At the ML-r²SCAN+rVV10 level, NaCe5S8(103) surface (I-4, tetragonal) shows a surface energy per unit area of 0.88 J/m2.
According to ML-r²SCAN+rVV10, Pd7RhS8(001) surface (Pm, monoclinic) has a surface energy per unit area of 1.04 J/m2.